Surrogate-model predictions

Formula & Functional & Remark & Interfacial work of separation [J/m2] \\
\hline
Fd-3m Pd13Te3(100) on Pm-3m YPt3(100) & ML-predicted r2SCAN+rVV10 & - & 3.17 \\
Cmcm SnSe(010) on P3121 Te(10-10) & ML-predicted r2SCAN+rVV10 & - & 0.36 \\
rhombohedral NaBiO3(0001) on rhombohedral CaCO3(10-14) & ML-predicted r2SCAN+rVV10 & - & 0.55 \\
cubic V3Ge(111) on trigonal Ba5Ta4O15(0001) & ML-predicted r2SCAN+rVV10 & this method failed a lab check: work of separation & 1.42 \\
Nb(110)/rutile-type GeO2(110) & ML-predicted r2SCAN+rVV10 & this method failed a lab check: a work of adhesion's change between two substrates & 2.41 \\
rhombohedral Zr3O(0001) on tetragonal CuAlSe2(103) & ML-predicted r2SCAN+rVV10 & this method failed a lab check: work of separation & 2.66 \\
tetragonal CuMnAs(001) on tetragonal PbClF(001) & ML-predicted r2SCAN+rVV10 & this method failed a lab check: work of separation & 0.52 \\
R-3m B(10-11) on Pnma TlAgTe(001) & ML-predicted r2SCAN+rVV10 & - & 1.73 \\
Pm-3m HfRu(110) on Pm-3m YPt3(110) & ML-predicted r2SCAN+rVV10 & - & 4.85 \\
trigonal Ag2BaS2(0001) on rhombohedral SrCN2(01-12) & ML-predicted r2SCAN+rVV10 & - & 0.7 \\
cubic Cr(110) on tetragonal V3B2(100) & ML-predicted r2SCAN+rVV10 & - & 5.04 \\
cubic Cu3VS4(100) on orthorhombic Ag2O3(010) & ML-predicted r2SCAN+rVV10 & - & 1.62 \\
tetragonal MoO2(101) on cubic La(111) & ML-predicted r2SCAN+rVV10 & - & 3.02 \\
hexagonal PdTe(10-10) on orthorhombic GeS(100) & ML-predicted r2SCAN+rVV10 & this method failed a lab check: work of separation & 0.34 \\
cubic Th(100) on rhombohedral Cs2O(10-14) & ML-predicted r2SCAN+rVV10 & this method failed a lab check: work of separation & 1.41 \\
Fm-3m LiI(111) on P21/c Bi2O3(10-1) & ML-predicted r2SCAN+rVV10 & - & 0.59 \\
cubic PdCu3(100) on cubic CaSe(100) & ML-predicted r2SCAN+rVV10 & this method failed a lab check: work of separation & 1.21 \\
Fm-3m Pd(110) on Im-3m Nb(111) & ML-predicted r2SCAN+rVV10 & - & 5.44 \\
cubic CoAl(110) on cubic Rb3AuO(110) & ML-predicted r2SCAN+rVV10 & this method failed a lab check: work of separation & 0.42 \\
monoclinic Ni3Sn4(001) on tetragonal LaOF(100) & ML-predicted r2SCAN+rVV10 & this method failed a lab check: work of separation & 0.85 \\
hexagonal NiSb(10-10) on cubic ScRh3(100) & ML-predicted r2SCAN+rVV10 & - & 2.79 \\
Tl(0001)/TaB(111) & ML-predicted r2SCAN+rVV10 & this method has passed no lab check, and failed one on pairs that react & 1.69 \\
hexagonal TiB2(10-12) on cubic BAs(100) & ML-predicted r2SCAN+rVV10 & this method failed a lab check: work of separation & 3.36 \\
cubic TiW(100) [bcc (100)] on cubic CaS(100) & ML-predicted r2SCAN+rVV10 & this method failed a lab check: work of separation & 1.07 \\
cubic PdGa(110) on cubic ZnS(110) & ML-predicted r2SCAN+rVV10 & this method failed a lab check: work of separation & 1.05 \\
hexagonal Ta5N6(0001) on cubic TbHg(110) & ML-predicted r2SCAN+rVV10 & - & 2.71 \\
hexagonal Nb5N6(10-12) on triclinic HfZrO4(101) [baddeleyite (-101)] & ML-predicted r2SCAN+rVV10 & this method failed a lab check: work of separation & 2.49 \\
orthorhombic NiB(010) on cubic KZnF3(100) & ML-predicted r2SCAN+rVV10 & this method failed a lab check: work of separation & 1.04 \\
cubic SrMg(110) on tetragonal Pb2ZrTiO6(110) [perovskite (100)] & ML-predicted r2SCAN+rVV10 & this method failed a lab check: work of separation & 1.48 \\
hexagonal NdGa2(0001) on tetragonal TiAl3(112) & ML-predicted r2SCAN+rVV10 & - & 2.53 \\
P6/mmm YB2(10-10) on R-3m PtTe(0001) & ML-predicted r2SCAN+rVV10 & - & 2.03 \\
Pm-3m PrB6(111) on Fm-3m Na2Te(111) & ML-predicted r2SCAN+rVV10 & this method failed a lab check: work of separation & 0.4 \\